1. amorphous Ti–Al–O–N (25.5 at.% Ti, 11.4 at.% Al, 53 at.% O and 10.1 at.% N): ML-r²SCAN (remark: a learned potential made the glass) total dielectric constant (electronic + ionic) 23.7
2. amorphous Nb–O–N (30 at.% Nb, 60.2 at.% O and 9.8 at.% N): ML-r²SCAN (remark: a learned potential made the glass) total dielectric constant (electronic + ionic) 27.6
3. amorphous GeAsTeSe (atomic ratio Ge:As:Te:Se = 51:4:26:19): ML-r²SCAN (remark: a learned potential made the glass) total dielectric constant (electronic + ionic) 26.2
4. amorphous La–Al–Si–O–N (37.8 at.% La, 4 at.% Al, 2.7 at.% Si, 30.5 at.% O and 25 at.% N): ML-r²SCAN (remark: a learned potential made the glass) total dielectric constant (electronic + ionic) 27.7